Machine-learning estimates, not calculations

{"compound": "film of hexagonal AlN(11-20) on monoclinic HfS3(001)", "method": "ML-r2SCAN+rVV10", "work of separation [J/m²]": 0.39}
{"compound": "Ru(0001) on ZrO2(111) (baddeleyite structure)", "method": "ML-r2SCAN+rVV10", "remark": "this method failed a lab check: a work of adhesion's change between two substrates", "work of separation [J/m²]": 1.53}
{"compound": "Fm-3m Ni(110) on Pmc21 AlGaN2(100) [wurtzite (11-20)]", "method": "ML-r2SCAN+rVV10", "remark": "this method failed a lab check: work of separation", "work of separation [J/m²]": 2.39}
{"compound": "film of hexagonal VB2(10-12) on orthorhombic LaOS(110)", "method": "ML-r2SCAN+rVV10", "remark": "this method failed a lab check: work of separation", "work of separation [J/m²]": 2.56}
{"compound": "Sc(0001)/ZrN(001) stack", "method": "ML-r2SCAN+rVV10", "remark": "this method has passed no lab check, and failed one on pairs that react", "work of separation [J/m²]": 2.67}
{"compound": "film of cubic GaN(110) on tetragonal BaHI(001)", "method": "ML-r2SCAN+rVV10", "work of separation [J/m²]": 0.56}
{"compound": "film of orthorhombic SrNbO3(100) on bcc W(110)", "method": "ML-r2SCAN+rVV10", "work of separation [J/m²]": 2.78}
{"compound": "film of c-BN(110) on ferroelectric orthorhombic ZrO2(110)", "method": "ML-r2SCAN+rVV10", "work of separation [J/m²]": 2.5}
{"compound": "film of hexagonal Ti(10-10) on cubic LaH2(111)", "method": "ML-r2SCAN+rVV10", "work of separation [J/m²]": 2.15}
{"compound": "film of spinel Co3O4(110) on cubic PbTiO3(110)", "method": "ML-r2SCAN+rVV10", "work of separation [J/m²]": 2.5}
{"compound": "film of marcasite-type NiSb2(101) on fcc Au(100)", "method": "ML-r2SCAN+rVV10", "work of separation [J/m²]": 1.77}
{"compound": "film of tetragonal Ti5Te4(100) on orthorhombic BaAu2P4(001)", "method": "ML-r2SCAN+rVV10", "remark": "this method failed a lab check: work of separation", "work of separation [J/m²]": 1.29}
{"compound": "film of trigonal Ta2C(01-11) on orthorhombic PdSe2(001)", "method": "ML-r2SCAN+rVV10", "remark": "this method failed a lab check: work of separation", "work of separation [J/m²]": 2.1}
{"compound": "film of cubic YPo(100) on B2 VTc(100)", "method": "ML-r2SCAN+rVV10", "work of separation [J/m²]": 2.46}
{"compound": "P63/mmc Hf(10-11) on Pm-3m TiRu(110)", "method": "ML-r2SCAN+rVV10", "work of separation [J/m²]": 4.33}
{"compound": "Cmcm HfSi2(010) on Pnma ZrGe(110)", "method": "ML-r2SCAN+rVV10", "work of separation [J/m²]": 2.59}
{"compound": "film of trigonal BaMg2As2(10-11) on β-K2SO4(001)", "method": "ML-r2SCAN+rVV10", "work of separation [J/m²]": 0.43}
{"compound": "K(110)/InTaO4(−111) stack", "method": "ML-r2SCAN+rVV10", "remark": "this method failed a lab check: a work of adhesion's change between two substrates", "work of separation [J/m²]": 0.99}
{"compound": "Ti(0001) on ZrSiO4(100) (zircon structure)", "method": "ML-r2SCAN+rVV10", "remark": "this method failed a lab check: a work of adhesion's change between two substrates", "work of separation [J/m²]": 2.11}
{"compound": "film of hexagonal WN(10-10) on orthorhombic RuAs2(010)", "method": "ML-r2SCAN+rVV10", "remark": "this method failed a lab check: work of separation", "work of separation [J/m²]": 1.1}
{"compound": "I4/mmm In(110) on P-3m1 CaZn2P2(0001)", "method": "ML-r2SCAN+rVV10", "remark": "this method failed a lab check: work of separation", "work of separation [J/m²]": 0.76}
{"compound": "Pnma CaH2(100) on P21/c ZrO2(11-1)", "method": "ML-r2SCAN+rVV10", "work of separation [J/m²]": 1.45}
{"compound": "film of cubic VN(100) on tetragonal CaO2(001)", "method": "ML-r2SCAN+rVV10", "remark": "this method failed a lab check: work of separation", "work of separation [J/m²]": 0.67}
{"compound": "Pnnm PtGe2(010) on Pm-3m NbO(100)", "method": "ML-r2SCAN+rVV10", "work of separation [J/m²]": 2.82}